Estimates for ideal, clean interfaces

* Fm-3m NdTe(100)/Fm-3m Pt(111): estimated r²SCAN+rVV10 ideal work of separation (W_sep) 2.81 J m⁻²
* Fd-3m MgCu2(110)/R-3m RbLuS2(10-14): estimated r²SCAN+rVV10 (remark: this method failed a lab check: work of separation) ideal work of separation (W_sep) 1.04 J m⁻²
* Fm-3m YSe(100)/Im-3m W(100): estimated r²SCAN+rVV10 ideal work of separation (W_sep) 1.96 J m⁻²
* P4_2/nmc HfO2(100)/P4/nmm CaHI(001): estimated r²SCAN+rVV10 ideal work of separation (W_sep) 0.31 J m⁻²
* Mo(110)/orthorhombic perovskite-type CaTiO3(100): estimated r²SCAN+rVV10 (remark: this method failed a lab check: a work of adhesion's change between two substrates) separation work 1.96 J m⁻²
* P-6m2 TaN(10-10)/P-3m1 SrZn2P2(0001): estimated r²SCAN+rVV10 (remark: this method failed a lab check: work of separation) ideal work of separation (W_sep) 0.67 J m⁻²
* Fm-3m Co(111)/Im-3m Li(111): estimated r²SCAN+rVV10 ideal work of separation (W_sep) 2.13 J m⁻²
* P-6m2 MoP(0001)/Fm-3m Al(110): estimated r²SCAN+rVV10 ideal work of separation (W_sep) 4.4 J m⁻²
* F-43m GaSb(110)/P4/nmm BaZrN2(001): estimated r²SCAN+rVV10 ideal work of separation (W_sep) 0.52 J m⁻²
* Pnma IrSi(101) on P-62m SrAs(10-10): estimated r²SCAN+rVV10 (remark: this method failed a lab check: work of separation) ideal work of separation (W_sep) 1.92 J m⁻²
* P2_1/c MoO2(010)/P6/mmm ThNi2(0001): estimated r²SCAN+rVV10 ideal work of separation (W_sep) 2.81 J m⁻²
* I-4 Ni3P(100) on P4/nmm TaMoN(001): estimated r²SCAN+rVV10 ideal work of separation (W_sep) 2.41 J m⁻²
* I4/mmm In(101) on Pm-3m SrMg(111): estimated r²SCAN+rVV10 ideal work of separation (W_sep) 1.58 J m⁻²
* Pnma Ir2Si(001)/P2_1/c NdPO4(010): estimated r²SCAN+rVV10 (remark: this method failed a lab check: work of separation) ideal work of separation (W_sep) 0.83 J m⁻²
* Pm-3m FeNi3(100)/Cmcm NbB(010): estimated r²SCAN+rVV10 ideal work of separation (W_sep) 4.77 J m⁻²
* I4/mmm Sr4As2O(001)/P-42_1m BaTe3(001): estimated r²SCAN+rVV10 ideal work of separation (W_sep) 0.74 J m⁻²
* Al(111)/FeB-type HfSi(210): estimated r²SCAN+rVV10 (remark: this method has passed no lab check, and failed one on pairs that react) separation work 2.3 J m⁻²
* P-6m2 WC(11-20)/P-42_1c Pd4Se(100): estimated r²SCAN+rVV10 ideal work of separation (W_sep) 4.55 J m⁻²
* P-421c Pd4S(100) on P4/mmm MnPt(110): estimated r²SCAN+rVV10 ideal work of separation (W_sep) 3.48 J m⁻²
* P4/mmm Sr2Nb5O9(001) on I4/mmm Pt2Si(112): estimated r²SCAN+rVV10 ideal work of separation (W_sep) 1.76 J m⁻²
* I-42m Cu2ZnGeS4(110)/Pnma CaSnO3(010): estimated r²SCAN+rVV10 ideal work of separation (W_sep) 0.74 J m⁻²
* Fm-3m ScSb(100)/P6/mmm HfB2(0001): estimated r²SCAN+rVV10 ideal work of separation (W_sep) 2.93 J m⁻²
* Fm-3m Pd(111)/Pm-3m BaMoO3(111): estimated r²SCAN+rVV10 ideal work of separation (W_sep) 3.73 J m⁻²
* Pm-3n V3Si(100) on Pn-3m Ag2O(100): estimated r²SCAN+rVV10 (remark: this method failed a lab check: work of separation) ideal work of separation (W_sep) 4.61 J m⁻²